| Compound | Functional | Remark | Vt shift [V] |
|---|---|---|---|
| amorphous SiO2/HfO2 with a mixed-oxide dipole layer (75% Ac, 25% Sr) | ML-r2SCAN | a learned potential made the glass; this method failed a lab check; the HfO2 is largely crystalline | -0.756 |
| amorphous SiO2/HfO2 with an oxide layer of 75% La and 25% Pb | ML-r2SCAN | a learned potential made the glass; this method failed a lab check; the HfO2 is largely crystalline | -0.739 |
| amorphous SiO2/HfO2 interface with 3.6×10¹⁴ cations per cm² (50% Nb, 50% Tm) added as an oxide layer | ML-r2SCAN | a learned potential made the glass; this method failed a lab check; the HfO2 is largely crystalline | -0.078 |
| amorphous SiO2/HfO2 with a mixed-oxide dipole layer (50% Ce, 50% Nb) | ML-r2SCAN | a learned potential made the glass; this method failed a lab check; the HfO2 is largely crystalline | -0.437 |